# A fitted model's guesses for known or invented materials

| formula | symmetry | case | method | remark | result |
|---|---|---|---|---|---|
| LaBiRu2O7 | Imma | - | ML-hybrid DFT (HSE06) | - | predicted Eg 1.04 eV |
| CaCu3O4 | Cmmm, orthorhombic | - | ML-hybrid DFT (HSE06) | - | optical dielectric constant 4.65 |
| Ra4Nb2O9 | P-3c1, trigonal | niobium-on-radium antisite | ML-r2SCAN with HSE06 band edges | further charges may be stable | E(+/0) - E_VBM 3.78 eV |
| amorphous silicon yttrium oxide (Y/(Si+Y) = 0.46) | - | - | ML-r2SCAN+rVV10 | a learned potential made the glass | formation energy E_f -3.40 eV atom⁻¹ |